ML-r2SCAN meta-GGA predicts that K3Mo2O7Br (space group P63/mmc, no. 194) (remark: without LO-TO splitting) has a highest zone-center phonon of 979 cm⁻¹.
ML-r2SCAN+rVV10 gives Cd2GaCr3Te8 (space group R-3m) (remark: without LO-TO splitting) a highest zone-center phonon of 237 cm⁻¹.
ML-r2SCAN+rVV10 predicts that GeTeSe4 (space group P2/m, no. 10) (remark: without LO-TO splitting) has a highest zone-center phonon of 263 cm⁻¹.
ML-r2SCANh gives Rb2TiBr4F2 (space group C2/m, no. 12) (remark: without LO-TO splitting) a highest zone-center phonon of 584 cm⁻¹.
ML-r2SCAN meta-GGA predicts that NaLiPbF6 (space group P21/c, no. 14) (remark: without LO-TO splitting) has a highest zone-center phonon of 546 cm⁻¹.
ML-r2SCAN+rVV10 gives Mg2CdSe3 (space group P3, no. 143) (remark: without LO-TO splitting) a highest zone-center phonon of 305 cm⁻¹.
ML-r2SCAN+rVV10 gives SiTeS4 (space group C2/m, no. 12) (remark: without LO-TO splitting) a highest zone-center phonon of 465 cm⁻¹.
ML-r2SCAN+rVV10 gives tantalum(V) oxide (space group P21/m, no. 11) (remark: without LO-TO splitting) a highest zone-center phonon of 958 cm⁻¹.
ML-r2SCAN+rVV10 predicts that Ca3AlSb3 (space group Cmce, no. 64) (remark: without LO-TO splitting) has a highest zone-center phonon of 331 cm⁻¹.
ML-r2SCAN meta-GGA predicts that Mg5Sc5Ga8Pt2 (space group R-3m, no. 166) (remark: without LO-TO splitting) has a highest zone-center phonon of 297 cm⁻¹.
ML-r2SCAN meta-GGA predicts that AuP (space group Imma, no. 74) (remark: without LO-TO splitting) has a highest zone-center phonon of 503 cm⁻¹.
ML-r2SCAN+rVV10 gives NaTlAs4O12 (space group C2/m, no. 12) (remark: without LO-TO splitting) a highest zone-center phonon of 921 cm⁻¹.
ML-r2SCAN+rVV10 gives CdSrZnP2 (space group Cmc21, no. 36) (remark: without LO-TO splitting) a highest zone-center phonon of 302 cm⁻¹.
ML-r2SCAN+rVV10 gives ordered LaTe0.5S2.5 (space group C2221, no. 20) (remark: without LO-TO splitting) a highest zone-center phonon of 360 cm⁻¹.
ML-r2SCAN meta-GGA predicts that Sr7Li7Ge3O5 (space group Aem2, no. 39) (remark: without LO-TO splitting) has a highest zone-center phonon of 554 cm⁻¹.
ML-r2SCAN meta-GGA predicts that La6Y4Te3I6O8 (space group R3, no. 146) (remark: without LO-TO splitting) has a highest zone-center phonon of 499 cm⁻¹.